ML-r2SCAN with HSE06 band edges gives the Pd3Pb–InGaP2 (110) interface (remark: this method failed a lab check) an electron barrier of 0.9 eV.
ML-r²SCAN predicts that the Al2Sb (001) surface (space group P4/nmm) has a work function of 4.4 eV.
ML-r2SCAN+rVV10 gives Ni3B (010) with a PtSn2 (110) overlayer (remark: this method failed a lab check) a work of separation of 3.2 J/m².
ML-r2SCAN+rVV10 with HSE06 band edges predicts that a Pt (111)/YFeO3 (110) stack (remark: this method failed a lab check) has an electron barrier of 1.6 eV.
ML-HSE06 + SOC gives In0.6875Ga0.3125As/In0.6875Al0.3125As on Ge(110) (remark: this method failed a lab check) a hole barrier from the first layer into the second of 0.2 eV.
ML-r2SCAN+rVV10 gives TlMg2AlTe4 (space group Pmn21) a formation energy of -0.7 eV/atom.
an ML model of a dielectric-dependent hybrid + SOC predicts that β-Al0.25In0.25Ga1.5O3/β-Al1.5In0.5O3 on β-Al0.25Ga1.75O3(−201) (remark: this method failed a lab check) has a hole barrier from the first layer into the second of 0.2 eV.
ML-r2SCAN+rVV10 with HSE06 band edges predicts that I on Se's site in TlGaSe2 (space group P41212) (remark: further charges may be stable) has a transition level above valence band (+1/0) of 1.8 eV.